Estimates, from a fitted model

For each compound: ML-estimated mean atomic volume [Å³]; ML-estimated coefficient of thermal conductivity [W/(m K)]
ZnSH | 17.97, 4.3
Cu$_3$P$_4$Sr$_2$O$_{11}$ | 13.79, 1.9
SbH$_4$BO$_4$NF | 10.14, 1.0
LuNi$_3$ | 13.90, 19
HoAg3P2O8 (C2/m) | 12.89, 1.1
CrH5Se2IO7 | 12.80, 1.5
La1.8Bi0.2S3 | 24.5, 1.0
Li$_2$Cu$_2$Nb$_2$O$_7$F$_2$ | 11.11, 2.4
Rb$_2$InAgBr$_6$ | 32.9, 0.54
BaCe0.6Fe0.3In0.095Ga0.005O2.8 | 15.45, 2.5
Rb2Sm2Ti3O10 | 13.47, 1.7
MgB2F8 | 12.09, 4.2
Li4SO5 | 10.14, 2.7
scandium molybdate (Sc$_2$Mo$_3$O$_{12}$) | 17.22, 3.6
Li2Ti3Bi4S12 | 21.8, 0.68
NiNb$_5$HO$_{14}$ | 11.49, 1.9